Estimated by a model fitted to DFT

sapphire (Al$_{2}$O$_{3}$), P$_\text{O}$–Cu$_\text{i}$ pair / surrogate HSE06 hybrid DFT (remark: shallow levels aren't counted) / charge-state transition level (5+/7+) referenced to the VBM: 0.15 eV
CuAu-type In$_{0.5}$Ga$_{0.5}$As, Ca$_\text{In}$–Mn$_\text{Ga}$ pair, atomically ordered alloy / ML-HSE06 hybrid DFT (remark: shallow levels aren't counted) / charge-state transition level (-/0) referenced to the VBM: 0.07 eV
beta-N$_{4}$Si$_{3}$, Sc$_\text{Si}$–Zr$_\text{Si}$ pair / ML-predicted HSE06 hybrid DFT (remark: shallow levels aren't counted) / charge-state transition level (3-/2-) referenced to the VBM: 5.47 eV
o-HfO$_{2}$ [Pca2$_{1}$, #29], Ag$_\text{Hf}$–Y$_\text{Hf}$ pair / ML-predicted HSE06 hybrid DFT (remark: shallow levels aren't counted) / charge-state transition level (-/0) referenced to the VBM: 0.89 eV
wurtzite GaN [P6$_{3}$mc, #186], F$_\text{N}$–N$_\text{i}$ pair / ML-estimated HSE06 hybrid DFT (remark: shallow levels aren't counted) / charge-state transition level (+/2+) referenced to the VBM: 0.32 eV
alpha-quartz GeO2 [P3121], I on O's site next to a vacancy of Ge / surrogate HSE06 hybrid DFT (remark: shallow levels aren't counted) / charge-state transition level (0/+) referenced to the VBM: 3.12 eV
diamond cubic Si [Fd-3m], interstitial Cr next to interstitial H / ML-HSE06 hybrid DFT (remark: shallow levels aren't counted) / charge-state transition level (0/+) referenced to the VBM: 0.24 eV
quartz (O$_{2}$Si) [P3$_{2}$21, #154], S$_\text{O}$–N$_\text{i}$ pair / ML-predicted HSE06 hybrid DFT (remark: shallow levels aren't counted) / charge-state transition level (+/2+) referenced to the VBM: 1.11 eV
InGaZnO4 [P2/m], Be on In's site next to Mg on In's site, an ordered alloy / estimated HSE06 hybrid DFT (remark: shallow levels aren't counted) / charge-state transition level (2-/-) referenced to the VBM: 1.25 eV
C [Fd-3m], interstitial C next to interstitial Fe / surrogate HSE06 hybrid DFT (remark: shallow levels aren't counted) / charge-state transition level (+/2+) referenced to the VBM: 0.21 eV
ordered Hf$_{0.5}$Zr$_{0.5}$O$_{2}$ [Pc, #7], Br$_\text{O}$–Fe$_\text{Hf}$ pair, atomically ordered alloy / estimated HSE06 hybrid DFT (remark: shallow levels aren't counted) / charge-state transition level (-/0) referenced to the VBM: 2.99 eV
beta-Ga$_{2}$O$_{3}$, Li$_\text{Ga}$–F$_\text{i}$ pair / ML-HSE06 hybrid DFT (remark: shallow levels aren't counted) / charge-state transition level (3-/2-) referenced to the VBM: 2.57 eV
hexagonal BN, Na$_\text{B}$–P$_\text{B}$ pair / ML-HSE06 hybrid DFT (remark: shallow levels aren't counted) / charge-state transition level (+/2+) referenced to the VBM: 0.48 eV
monoclinic O$_{2}$Zr, Sc$_\text{Zr}$–Ni$_\text{i}$ pair / ML-predicted HSE06 hybrid DFT (remark: shallow levels aren't counted) / charge-state transition level (-/0) referenced to the VBM: 3.45 eV
wurtzite AlN, Nb$_\text{Al}$–Zr$_\text{Al}$ pair / estimated HSE06 hybrid DFT (remark: shallow levels aren't counted) / charge-state transition level (2-/-) referenced to the VBM: 5.45 eV
bromellite (BeO), F$_\text{O}$–Si$_\text{Be}$ pair / ML-predicted HSE06 hybrid DFT (remark: shallow levels aren't counted) / charge-state transition level (+/3+) referenced to the VBM: 4.74 eV